Surrogate-model predictions

{"compound": "TaSb2(10-1) [C2/m] grown on La(0001) [P63/mmc]", "method": "estimated r2SCAN+rVV10", "interface separation energy [J m-2]": 2.36}
{"compound": "YPt3(111) [Pm-3m] grown on InF3(01-12) [R-3c]", "method": "estimated r2SCAN+rVV10", "remark": "this method failed a lab check: work of separation", "interface separation energy [J m-2]": 1.58}
{"compound": "ZrRh3(100) [Pm-3m] grown on YCuS2(100) [Pnma]", "method": "estimated r2SCAN+rVV10", "remark": "this method failed a lab check: work of separation", "interface separation energy [J m-2]": 2.33}
{"compound": "Pnma LaBO3(101) on P41212 SiO2(001)", "method": "estimated r2SCAN+rVV10", "interface separation energy [J m-2]": 2.3}
{"compound": "Pt3Sn(111)/Sn-terminated Ti2SnC(0001) (211 MAX structure)", "method": "estimated r2SCAN+rVV10", "remark": "this method has passed no lab check, and failed one on pairs that react", "work of interfacial separation per unit area [J m-2]": 2.55}
{"compound": "VTc(100) [Pm-3m] grown on ZnIn2Te4(100) [I-4]", "method": "estimated r2SCAN+rVV10", "remark": "this method failed a lab check: work of separation", "interface separation energy [J m-2]": 2.47}
{"compound": "Sr2Nb2O7(010) [Cmc21] grown on Co3O4(110) [Fd-3m]", "method": "estimated r2SCAN+rVV10", "interface separation energy [J m-2]": 1.24}
{"compound": "Pt2Si3(0001) [P63/mmc] grown on NbB(010) [Cmcm]", "method": "estimated r2SCAN+rVV10", "interface separation energy [J m-2]": 4.58}
{"compound": "Pm-3m ScPt3(110) on P6/mmm YB2(10-10)", "method": "estimated r2SCAN+rVV10", "interface separation energy [J m-2]": 5.55}
{"compound": "Rh(110) [Fm-3m] grown on ScRh3(110) [Pm-3m]", "method": "estimated r2SCAN+rVV10", "interface separation energy [J m-2]": 5.61}
{"compound": "Ta4N5(100) [I4/m] grown on NbC(100) [Fm-3m]", "method": "estimated r2SCAN+rVV10", "interface separation energy [J m-2]": 2.33}
{"compound": "Pb(100) [Fm-3m] grown on ZrS3(001) [P21/m]", "method": "estimated r2SCAN+rVV10", "remark": "this method failed a lab check: work of separation", "interface separation energy [J m-2]": 0.4}